Neural-network predictions for real and hypothetical materials.

[ML-r²SCAN] Ag7F12Yb in #148: formation energy = -1.76 eV per atom